Machine-learning estimates, not calculations

Calculations on Ca on B's site next to interstitial Cr in BN in F-43m with ML-estimated hybrid DFT (HSE06) (remark: shallow levels aren't counted) yield a (+1/0) defect level below the bottom of the conduction band of 2.41 eV. Calculations on a defect pair of Mg incorporated on the B sublattice and Ca incorporated on the B sublattice in cubic boron monoarsenide with ML-predicted hybrid DFT (HSE06) (remark: shallow levels aren't counted) yield a (0/−1) defect level below the bottom of the conduction band of 1.12 eV. Calculations on a defect pair of Li at an interstitial site and K at an interstitial site in cubic yttrium sesquioxide in Ia-3 with estimated hybrid DFT (HSE06) (remark: shallow levels aren't counted) yield a (+2/0) defect level below the bottom of the conduction band of 0.66 eV. With ML-estimated hybrid DFT (HSE06), we obtain for Hf on O's site next to P on Hf's site in HfO2 in Pca21 (remark: shallow levels aren't counted) a (+3/+1) defect level below the bottom of the conduction band of 2.55 eV. Calculations on a defect pair of Mg incorporated on the Si sublattice and Li incorporated on the Si sublattice in beta-trisilicon tetranitride with ML-hybrid DFT (HSE06) (remark: shallow levels aren't counted) yield a (0/−1) defect level below the bottom of the conduction band of 4.72 eV. With ML-predicted hybrid DFT (HSE06), we obtain for a defect pair of antisite Zn on the Ga sublattice and P incorporated on the Ga sublattice in indium gallium zinc oxide (InGaZnO4) in P2/m (an ordered alloy) (remark: shallow levels aren't counted) a (+2/+1) defect level below the bottom of the conduction band of 2.97 eV. With estimated hybrid DFT (HSE06), we obtain for a defect pair of a native Si interstitial and a substitutional Ag impurity in diamond cubic elemental silicon (remark: shallow levels aren't counted) a (+1/0) defect level below the bottom of the conduction band of 0.47 eV. With ML-predicted hybrid DFT (HSE06), we obtain for Fe on La's site next to N on O's site in hexagonal La2O3 in P-3m1 (remark: shallow levels aren't counted) a (−2/−3) defect level below the bottom of the conduction band of 0.42 eV. With ML-hybrid DFT (HSE06), we obtain for a defect pair of Ge incorporated on the Hf sublattice and Ga incorporated on the O sublattice in zircon-type hafnium(IV) silicate (remark: shallow levels aren't counted) a (0/−1) defect level below the bottom of the conduction band of 3.58 eV.